These calculated values have been blurred a little, so none is exact

Q: What does approximate HSE06 give for Zr occupying one Hf site paired with a single H interstitial at nearest-neighbour distance in monoclinic HfO2 (space group P21/c)?
A: The transition level below conduction band (+1/-1) is 1.46 eV.